# Learned estimates of DFT results for materials that may not exist (not first-principles results)

1. monoclinic K4Cu2O7 (001) surface in P2_1/c: ML-DFT (r2SCAN) height of occupied surface states above the valence-band maximum (VBM) 0.206 eV
2. orthorhombic Sr2GaAlS5 (100) surface in Cmc2_1: ML-DFT (r2SCAN) height of occupied surface states above the valence-band maximum (VBM) 0.407 eV
3. orthorhombic Cs3NbS4 (100) surface in Pnma: ML-r²SCAN+rVV10 height of occupied surface states above the valence-band maximum (VBM) 0.247 eV
4. orthorhombic lanthanum gallium oxide (LaGaO3) in Pnma, (110) face: ML-DFT (r2SCAN) height of occupied surface states above the valence-band maximum (VBM) 0.274 eV